Formula; Space group; Case; Method; Remark; Result
Mn2NiTe6; P-31m; -; ML-r2SCAN+rVV10; -; universal elastic anisotropy index 2.03
Sr2Mg3Ag; R-3m; -; ML-r2SCAN meta-GGA; -; CIELAB lightness L* 90.6
LiCdTeCl; I212121; O on Cl's site; ML-r2SCAN+rVV10, against HSE06's band edges; -; distance of the deepest charge transition level from the closer band edge 0.70 eV
Zn3PN; Pnma; at 300 K; ML-r2SCAN meta-GGA; -; heat-capacity-weighted anharmonic phonon linewidth as a percentage of frequency 5.61
NaB2Mn4O16; P-1; (100) slab; ML-r2SCAN meta-GGA; -; predicted surface band gap 0.71 eV
La4SiP2S; P2/m; -; ML-r2SCAN+rVV10; -; minimum plasma energy ħω_p 1.43 eV
CsCr5S8; C2/m; -; ML-r2SCAN meta-GGA; -; vibrational contribution to the free energy at 200 K 29.0 meV per atom
CsIn(HPO4)2; P21/c; -; ML-r2SCAN meta-GGA; -; predicted dE_g^dir/d ln V -5.49 eV
Zn4Sc2As3O2; I4/mmm; -; ML-r2SCAN meta-GGA; -; interband part of Im ε(ω) at a photon energy of 2 eV 4.88
SeHf3O9; P21/m; lead substitutional on selenium; ML-r2SCAN with HSE06 band edges; further charges may be stable; (0/+) level's depth below the conduction band minimum 3.37 eV
SI2 (sulfur diiodide); P212121; -; ML-r2SCAN+rVV10 and r2SCAN; -; electron polaron coupling constant α 1.72
LiCdYO3; Pmna; -; ML-r2SCAN meta-GGA; -; hole effective mass along c 2.49 m0